ML estimates for possibly hypothetical materials (not simulated directly)

We ran ML-r²SCAN+rVV10 on HF (C2/c) and found that its vibrational free energy at 600 K is 62 meV atom⁻¹.

When Ba2GeMoO6 (I4/mmm) is calculated with ML-r²SCAN+U, the vibrational free energy at 600 K is -70 meV atom⁻¹.

When Fe$_4$YB$_4$ (P4$_2$/nmc) is calculated with ML-r²SCAN, the vibrational free energy at 600 K is -36 meV atom⁻¹.

When AlLiCsF$_5$ (I2$_1$2$_1$2$_1$) is calculated with ML-r²SCAN+rVV10, the vibrational free energy at 600 K is -80 meV atom⁻¹.

We ran ML-r²SCAN on TlGa$_3$B$_4$O$_{12}$ (R$\bar{3}$c) and found that its vibrational free energy at 600 K is 14 meV atom⁻¹.

When Ba$_2$HOI (P3m1) is calculated with ML-r²SCAN+rVV10, the vibrational free energy at 600 K is -143 meV atom⁻¹.

We ran ML-r²SCAN+U on MnCaAsO$_6$ (P312) and found that its vibrational free energy at 600 K is -32 meV atom⁻¹.

We ran ML-r²SCAN+rVV10 on AlAuSr$_2$Se$_5$ (Cmc2$_1$) and found that its vibrational free energy at 600 K is -198 meV atom⁻¹.